Formula; Symmetry; Method; Remark; Result
TaMoN(001) [P4/nmm] contact to AlGaN₂(100) [Pmc2₁] [wurtzite (11-20)]; -; ML-r2SCAN+rVV10 with HSE06 band edges; this method failed a lab check; n-type Schottky barrier 1.73 eV
Sn(100)/1L PtSe₂ contact; -; ML-r2SCAN+rVV10 with HSE06 band edges; this method failed a lab check; n-type Schottky barrier 0.71 eV
Na4CaNp4PbCl22; C2; ML-HSE06; -; estimated VBM–CBM gap 3.49 eV
interface of SrTi₀.₅Zr₀.₅O₃ with NaSb₀.₅Ta₀.₅O₃ (substrate: SrZr₀.₂₅Ti₀.₇₅O₃(001)); -; an ML model of a dielectric-dependent hybrid + SOC; this method failed a lab check; CBM of NaTa₀.₅Sb₀.₅O₃ relative to SrZr₀.₅Ti₀.₅O₃ -0.02 eV